Estimated by a model fitted to DFT

We ran ML-estimated r2SCAN+rVV10 on P63/mmc Co(0001) on I4/mcm Ta2Ni(110) and found that its work per unit area to separate the interface into two free surfaces is 5.1 J m⁻².